Read every value below as a machine-learned estimate of what the stated method would give, not as a calculation or measurement. Some random noise has been added.

Note on the V_O–Te_O center in antiferrodistortive SrTiO3: pairing energy (positive = bound) for neutral pair from neutral constituents with ML-predicted hybrid DFT (HSE06) is 1.1 eV.
Turning to a defect pair of Mo at the W position and an interstitial Zr atom in 2H-WSe2, the ML-predicted hybrid DFT (HSE06) binding energy (positive if they attract) (between neutral defects) amounts to about 1.5 eV.
For Sb at a site normally held by Se paired with Ni substituting for W at nearest-neighbour distance in 1L WSe2, the ML-predicted hybrid DFT (HSE06) pair binding energy (neutral charge states, negative if unbound) is about 1.1 eV.
The ML-predicted hybrid DFT (HSE06) number for the binding energy E<sub>b</sub> (energy released on pairing) for neutral pair from neutral constituents of a complex of a vacancy on the silicon sublattice and a bromine dopant on a carbon site in 4H-silicon carbide (P6<sub>3</sub>mc) is 7.1 eV.
Applied to oxygen substituting for sulfur next to silicon substituting for tungsten in tungstenite (tungsten disulfide) (#194), ML-predicted hybrid DFT (HSE06) gives the E_bind (energy released on pairing) for neutral defects as 0.2 eV.
In the ML-predicted hybrid DFT (HSE06) description of a pair made of Ag in an interstitial position and W in an interstitial position in C (Fd3̄m), the binding energy Eb for neutral defects (> 0 is attractive) is about 4.7 eV.
Modelling a manganese–chlorine defect pair (Mn_i–Cl_i) in corundum (alumina) with ML-predicted hybrid DFT (HSE06), one finds that the binding energy (positive if they attract) (between neutral defects) is 5.0 eV.
Question: For a Pt interstitial neighboring N substituting for O in zircon-type ZrSiO₄, what is the binding energy E_b (energy released on pairing) for neutral defects in ML-predicted hybrid DFT (HSE06)? Answer: 5.1 eV.
We report the ML-predicted hybrid DFT (HSE06) E$_{bind}$ (neutral defects, positive means attraction) for a Cl–Nb defect pair (Cl$_\text{O}$–Nb$_\text{i}$) in bixbyite In$_2$O$_3$ as about -0.9 eV.
The ML-predicted hybrid DFT (HSE06) result for the binding energy Eb (> 0 is attractive) for neutral defects of a germanium-for-boron substitution next to an arsenic monovacancy (Ge_B–V_As) in cubic BAs (F-43m) is 3.13 eV.
Estimated association energy (neutral defects, isolated defects minus complex) for a cadmium-on-gallium substitution next to a scandium-on-gallium substitution in zinc-blende GaAs (F4̄3m, #216) (ML-predicted hybrid DFT (HSE06)): about 0.6 eV.
Modelling H in an interstitial position complexed with vanadium in an interstitial position in α-quartz germanium dioxide (P3121) with ML-predicted hybrid DFT (HSE06), one finds that the E_b (neutral pair from neutral constituents, positive = bound) is 1.04 eV.
As for B at an interstitial site neighboring W at an interstitial site in gallium phosphide (GaP), the pairing energy (neutral defects, positive = bound) with ML-predicted hybrid DFT (HSE06) comes out at about 2.3 eV.
Within ML-predicted hybrid DFT (HSE06), the pair dissociation energy (energy needed to split the neutral pair into isolated neutral defects) for 1L WSe2 containing one Bi atom in place of a host W atom and substitutional Sb on the Se site as nearest neighbours comes to 0.8 eV.
